Estimates, from a fitted model

compound | ML-estimated band gap [eV]
MnGeO₂ 2.55
K4Al4P19 1.82
LiBiCr₄O₁₄ (lithium bismuth chromium oxide) 1.93
Ge2.82Si0.18Bi3O10.5 3.70
Cs3Nd2I9 (R-3c) 3.41
HPb₃ClS₃ 2.02
F₂ 6.13
MoS₂O₈ 3.38